# Output of a DFT surrogate for known or invented materials (not first-principles results)

Calculations on paired Sb-on-K and K-on-Sb antisites in tetragonal KBaHgSb (P4/nmm) (charge: 0) with ML-r²SCAN yield an energy to exchange two nearby atoms of 2.74 eV. Calculations on paired Sr-on-Y and Y-on-Sr antisites in rhombohedral Sr3YIr8 (R3m) (charge: 0) with ML-r²SCAN yield an energy to exchange two nearby atoms of -0.08 eV. Calculations on paired N-on-H and H-on-N antisites in monoclinic C6H9N3S (P2) (charge: 0) with ML-r²SCAN yield an energy to exchange two nearby atoms of 0.34 eV. Calculations on paired Ag-on-Ir and Ir-on-Ag antisites in orthorhombic La6Ir2Ag (Immm) (charge: 0) with ML-r²SCAN yield an energy to exchange two nearby atoms of 0.39 eV. With ML-r²SCAN, we obtain for paired Al-on-Sc and Sc-on-Al antisites in tetragonal ScAl (P4/nmm) (charge: 0) an energy to exchange two nearby atoms of 1.62 eV. Calculations on Ca and P on each other's sites in CaFe2(P2O7)2 (P-1) (charge: 0) with ML-r2SCAN+U yield an energy to exchange two nearby atoms of 5.33 eV. Calculations on paired Zn-on-Na and Na-on-Zn antisites in orthorhombic NaZnSnSb (P212121) (charge: 0) with ML-r2SCAN+rVV10 yield an energy to exchange two nearby atoms of 1.09 eV. With ML-r2SCAN+rVV10, we obtain for paired U-on-S and S-on-U antisites in monoclinic K2Ce2US6 (C2/m) (charge: 0) an energy to exchange two nearby atoms of 6.99 eV.